Estimates for ideal, clean interfaces

Q: What does estimated r²SCAN+rVV10 give for Pm-3m SrTl(111) on P4/nmm BiOI(001) (remark: this method failed a lab check: work of separation)?
A: The work of separation is 0.73 J/m².

Task: estimate the estimated r²SCAN+rVV10 result for Cmc21 Si2N2O(110) on P-43m Cu3VS4(110).
Answer: work of separation 1.09 J/m²

Q: What does estimated r²SCAN+rVV10 give for Ir(100) covered by Ta2C(01-11)?
A: The work of separation is 5.41 J/m².

Q: What does estimated r²SCAN+rVV10 give for P6/mmm CoSn(0001) on P63/mmc MoSe2(0001) (remark: this method failed a lab check: work of separation)?
A: The work of separation is 0.78 J/m².

Task: estimate the estimated r²SCAN+rVV10 result for CaGa4O7(20-1) covered by AlSb(111)B.
Answer: work of separation 2.19 J/m²

Q: What does estimated r²SCAN+rVV10 give for a Cd(0001) coating on TiSi2(010) (C49 type) (remark: this method has passed no lab check, and failed one on pairs that react)?
A: The work of separation is 1.46 J/m².

Q: What does estimated r²SCAN+rVV10 give for Nb3Al2C(100) covered by Tc(0001)?
A: The work of separation is 4.47 J/m².

Q: What does estimated r²SCAN+rVV10 give for Cu3Au(110) covered by IrSi(010)?
A: The work of separation is 3.02 J/m².

Task: estimate the estimated r²SCAN+rVV10 result for Rb2O(110) covered by YB2(10-11) (remark: this method failed a lab check: work of separation).
Answer: work of separation 1.44 J/m²

Q: What does estimated r²SCAN+rVV10 give for ZrSiS(001) covered by W2C(111)?
A: The work of separation is 2.12 J/m².

Q: What does estimated r²SCAN+rVV10 give for CoAl(110) covered by TiW(110) [bcc (110)]?
A: The work of separation is 4.78 J/m².

Q: What does estimated r²SCAN+rVV10 give for Pa-3 PdAs2(110) on R-3m CuAlO2(01-12) (remark: this method failed a lab check: work of separation)?
A: The work of separation is 0.79 J/m².

Q: What does estimated r²SCAN+rVV10 give for ScS(100) covered by Bi4Se3(0001)?
A: The work of separation is 0.72 J/m².

Task: estimate the estimated r²SCAN+rVV10 result for a Pb(111) coating on B-type pentoxide-type Ta2O5(100) (remark: this method failed a lab check: a work of adhesion's change between two substrates).
Answer: work of separation 0.41 J/m²

Task: estimate the estimated r²SCAN+rVV10 result for Bi(01-12) covered by Mo(110).
Answer: work of separation 2.67 J/m²

Q: What does estimated r²SCAN+rVV10 give for Rh(100) covered by Sb(0001)?
A: The work of separation is 2.73 J/m².

Task: estimate the estimated r²SCAN+rVV10 result for Ti5Si4(001) covered by TaAs2(20-1).
Answer: work of separation 2.66 J/m²

Task: estimate the estimated r²SCAN+rVV10 result for HoTe(100) covered by Mo5Ge3(100).
Answer: work of separation 1.78 J/m²

Q: What does estimated r²SCAN+rVV10 give for SiS2(100) covered by HfIr3(111) (remark: this method failed a lab check: work of separation)?
A: The work of separation is 2.29 J/m².

Q: What does estimated r²SCAN+rVV10 give for CsF(100) covered by Y5Ge3(10-10) (remark: this method failed a lab check: work of separation)?
A: The work of separation is 1.02 J/m².

Task: estimate the estimated r²SCAN+rVV10 result for Fm-3m Pt(110) on P6/mmm ThIr5(10-10).
Answer: work of separation 4.6 J/m²

Task: estimate the estimated r²SCAN+rVV10 result for SrO(100) covered by Er(0001) (remark: this method failed a lab check: work of separation).
Answer: work of separation 1.21 J/m²

Task: estimate the estimated r²SCAN+rVV10 result for NbPd3(001) covered by Ti5Se4(100).
Answer: work of separation 1.87 J/m²

Q: What does estimated r²SCAN+rVV10 give for Nb2B3(010) covered by Ag(110)?
A: The work of separation is 2.57 J/m².